{"formula": "Au₈GeS₆", "sg": "Pna2₁, #33", "xc": "ML-r²SCAN+rVV10", "cV(298 K) [J/g·K]": 0.186}
{"formula": "Co₃FeSb₄", "sg": "P-43m, #215", "xc": "ML-r2SCAN meta-GGA", "cV(298 K) [J/g·K]": 0.261}
{"formula": "PdIrCu₈", "sg": "I4/m, #87", "xc": "ML-r2SCAN meta-GGA", "cV(298 K) [J/g·K]": 0.290}
{"formula": "Al₂La", "sg": "I4₁/amd, #141", "xc": "ML-r2SCAN meta-GGA", "cV(298 K) [J/g·K]": 0.360}
{"formula": "YInSb₂O₈", "sg": "I-4m2, #119", "xc": "ML-r2SCAN meta-GGA", "cV(298 K) [J/g·K]": 0.396}
{"formula": "DyRbTe₂", "sg": "R-3m, #166", "xc": "ML-r²SCAN+rVV10", "cV(298 K) [J/g·K]": 0.193}
{"formula": "CaSbIrN₆", "sg": "P-31c, #163", "xc": "ML-r2SCAN meta-GGA", "cV(298 K) [J/g·K]": 0.357}
{"formula": "Sc₂Ge₃Te₂Ru₄", "sg": "P321, #150", "xc": "ML-r2SCAN meta-GGA", "cV(298 K) [J/g·K]": 0.264}